gallium arsenide (F4̄3m), manganese replacing gallium by an ML model of the study of a defect (r²SCAN, against HSE06's band edges) (remark: further charges may be stable) => ΔH_f of the defect at E_F = E_VBM + E_g/2 in its most favorable growth limit 0.4 eV
FeGa₂Al intermetallic (P4₂nm), vacant iron site, at the allowed chemical potentials that minimize its formation energy by ML-r²SCAN with HSE06 band edges (remark: further charges may be stable) => defect formation energy at mid-gap 1.5 eV
barium yttrium copper selenide BaYCuSe₃ (Cmcm), calcium replacing yttrium, at the allowed chemical potentials that minimize its formation energy by ML-r²SCAN+rVV10 with HSE06 band edges (remark: further charges may be stable) => defect formation energy at mid-gap -0.1 eV
NiW6S15 (Cmc21), As on S's site, in the growth that favours it most by ML-r²SCAN+rVV10 with HSE06 band edges (remark: further charges may be stable) => defect formation energy at mid-gap 0.8 eV
bismuth oxide (P4₂), native bismuth interstitial, at the allowed chemical potentials that minimize its formation energy by ML-r²SCAN with HSE06 band edges (remark: further charges may be stable) => defect formation energy at mid-gap 1.6 eV
Sc4Ti3O12 (P1), Ti on O's site, in the growth that favours it most by ML-r²SCAN with HSE06 band edges (remark: further charges may be stable) => defect formation energy at mid-gap -0.9 eV
Ge3Si13 (P1), As on Ge's site, in the growth that favours it most by ML-r²SCAN with HSE06 band edges (remark: further charges may be stable) => defect formation energy at mid-gap 0.4 eV
InAlP2 (P-4m2), Sm on Al's site by an ML model of the study of a defect (r²SCAN, against HSE06's band edges) (remark: further charges may be stable) => ΔH_f of the defect at E_F = E_VBM + E_g/2 in its most favorable growth limit 2.1 eV
Zn4Te3Se (P-43m), Sb on Te's site by an ML model of the study of a defect (r²SCAN+rVV10, against HSE06's band edges, with one trapped carrier's self-interaction removed) (remark: further charges may be stable) => ΔH_f of the defect at E_F = E_VBM + E_g/2 in its most favorable growth limit 0.4 eV
yttrium aluminum vanadium oxide YAl₇V₂₄O₇₂ (P1̄), native yttrium interstitial, at the allowed chemical potentials that minimize its formation energy by ML-r²SCAN with HSE06 band edges (remark: further charges may be stable) => defect formation energy at mid-gap 1.4 eV
Ba₂Sb₂O₇ (Imma), antimony-on-barium antisite defect, at the allowed chemical potentials that minimize its formation energy by ML-r²SCAN with HSE06 band edges (remark: further charges may be stable) => defect formation energy at mid-gap -0.1 eV
GaCdAsO (R3̄), vacant arsenic site, at the allowed chemical potentials that minimize its formation energy by ML-r²SCAN with HSE06 band edges (remark: further charges may be stable) => defect formation energy at mid-gap 1.3 eV
Ca2Ge7O16 (P-4b2), interstitial H by an ML model of the study of a defect (r²SCAN, against HSE06's band edges) (remark: further charges may be stable) => ΔH_f of the defect at E_F = E_VBM + E_g/2 in its most favorable growth limit 0.0 eV
HfLi₄GeO₆ (C2), vacant lithium site, at the allowed chemical potentials that minimize its formation energy by ML-r²SCAN with HSE06 band edges (remark: further charges may be stable) => defect formation energy at mid-gap -0.1 eV
ordered Ga₀.₂Al₀.₈P (Imm2), zinc replacing gallium, at the allowed chemical potentials that minimize its formation energy by ML-r²SCAN with HSE06 band edges (remark: further charges may be stable) => defect formation energy at mid-gap 0.2 eV
ZnS (P63mc), Zn on S's site, in the growth that favours it most by ML-r²SCAN with HSE06 band edges (remark: further charges may be stable) => defect formation energy at mid-gap 2.8 eV